Surrogate-model predictions

Compound & Functional & Remark & Interfacial work of separation [J/m2] \\
\hline
P-6m2 NbN(10-11) on Pm-3m Cu3Au(100) & surrogate r2SCAN+rVV10 & - & 3.34 \\
tetragonal Sn(100)/monoclinic Pt6Si5(001) junction & surrogate r2SCAN+rVV10 & - & 2.07 \\
Immm CsO(010) on Fm-3m LiH(100) & surrogate r2SCAN+rVV10 & - & 0.33 \\
hexagonal Hf(10-10)/orthorhombic PtGe2(101) junction & surrogate r2SCAN+rVV10 & - & 3.56 \\
cubic RuAl(110)/monoclinic Ga2O3(100) junction & surrogate r2SCAN+rVV10 & this method failed a lab check: work of separation & 1.15 \\
fcc Cu(110)/cubic K2PtCl6(111) junction & surrogate r2SCAN+rVV10 & this method failed a lab check: work of separation & 1.01 \\
P4/n SrBr2(100) on R-3m Ba2NF(0001) & surrogate r2SCAN+rVV10 & - & 0.76 \\
Pnma Sb2S3(100) on P42/mnm ZnF2(100) & surrogate r2SCAN+rVV10 & - & 0.32 \\
orthorhombic InGaN2(010) [wurtzite (10-10)]/olivine-type Ca2GeO4(100) junction & surrogate r2SCAN+rVV10 & - & 1.86 \\
hexagonal NbB2(11-20)/orthorhombic Y3Ge4(001) junction & surrogate r2SCAN+rVV10 & - & 3.04 \\
Al(001)–litharge-structured PbO(001) interface & surrogate r2SCAN+rVV10 & this method failed a lab check: a work of adhesion's change between two substrates & 0.4 \\
Cr(110) on LiTaO3(11−20) (lithium niobate structure) & surrogate r2SCAN+rVV10 & this method failed a lab check: a work of adhesion's change between two substrates & 2.08 \\
I4/mmm Sr2ZnN2(110) on Pna21 MgGeN2(120) & surrogate r2SCAN+rVV10 & - & 1.35 \\
hexagonal Nb3Se4(10-10)/rock-salt NaH(100) junction & surrogate r2SCAN+rVV10 & this method failed a lab check: work of separation & 1 \\
cubic CoSi(110)/tetragonal Hf5Te4(100) junction & surrogate r2SCAN+rVV10 & - & 1.47 \\
Co(0001)–fluorite-structured CoSi2(111) interface & surrogate r2SCAN+rVV10 & this method has passed no lab check, and failed one on pairs that react & 3.85 \\